Surrogate-model predictions

formula, method, remark, W_sep [J/m²]
CuAu₃(100) [Pm-3m] on SnF₃(100) [Fm-3m], ML-estimated r²SCAN+rVV10, this method failed a lab check: work of separation, 0.6
cobalt monosilicide (110) [P2₁3] on dititanium nitride (110) [P4₂/mnm], ML-estimated r²SCAN+rVV10, -, 4.26
ScRh₃(111) [Pm-3m] on Co₂MnGe(111) [Fm-3m], ML-estimated r²SCAN+rVV10, -, 4.4
trimolybdenum silicide (100) [Pm-3n] on tantalum(110) [Im-3m], ML-estimated r²SCAN+rVV10, -, 4.78